Estimates, from a fitted model

# ML-estimated volume modulus [GPa]; ML-estimated highest phonon frequency ω_max [cm⁻¹]
FeH2TeO5: 69 2200
SmO6: 32.9 1300
Cr2Ge0.1Si0.9O4: 104 940
HfGeO: 183 440
KCu2O4: 52 720
cubic HfNbMgTi (Im-3m): 90 290
Ni0.49Fe0.4588Cr0.0242Ti0.027O: 168 570
TaSbCr2O8: 195 860
CsMgBr3: 14.7 290
Rb5Te3: 16.1 120
Fe4Co: 162 310
BaHf(PO4)2: 61 1200
MnAsIr: 144 280
Mn2.07Cd0.93TeO6: 143 680
K8Nb2Ni3O12: 57 750
Li2BaAs4O12: 61 990
V0.43Mo0.57O2: 207 740
cubic K2NaYBr6 (Fm-3m): 15.6 220
Na3GaCl6: 19.9 330
Tm3Ti2Cd5Pd3: 89 240
ScAuHgO4: 108 690
RbSe2: 13.8 260
CsFeGeO4: 45.1 880
LaAg2Au2F11: 47.8 550